compound, space group, method, effective mass (holes) [m0]
C12H23NbO4, "Cc, monoclinic", ML-r2SCAN+rVV10, 18.0
ThHfN2Te, P21/m, ML-r²SCAN, 0.54